Estimated by a model fitted to DFT

ML-r2SCAN+rVV10 predicts that the pyrite-type platinum diarsenide (110)/tetragonal InGaAs2(100) [zincblende (110)] interface has a work of separation of 1.5 J/m^2.
ML-r2SCAN+rVV10 gives the tetragonal FeNi(101)/cubic gallium nitride (110) interface (remark: this method failed a lab check: work of separation) a work of separation of 2.8 J/m^2.
ML-r2SCAN+rVV10 gives the orthorhombic barium titanate (100)/orthorhombic antimony selenide (101) interface a work of separation of 0.5 J/m^2.
ML-r2SCAN+rVV10 predicts that the bcc niobium(110)/rock-salt indium monotelluride (111) interface has a work of separation of 2.3 J/m^2.